Rough figures, taken from calculations and perturbed at random

{"formula": "monoclinic zirconium oxide", "case": "Cl-F pair (Cl_O–F_O)", "xc": "approximate HSE06 hybrid DFT", "trap depth Ec − Et (2+/4+) [eV]": 5.06}